Crystal	Symmetry	Case	Theory	Result
trigonal V4Ga4Co3NiIr3	P3, no. 143	-	ML-DFT-PBEsol	E_f -0.4 eV atom⁻¹
orthorhombic Cs7AlHg21Pd6	Fmmm, no. 69	interstitial Cs diffusion, path: the easiest	ML-r2SCAN on a learned potential's paths	Em 0.3 eV
Ba2YTaO6	Pbcn	-	ML-PBE0	optical permittivity ε_opt 4.0
Mn3Pd	P-4m2	(112) surface	ML-DFT (r2SCAN)	surface energy 1.6 J m-2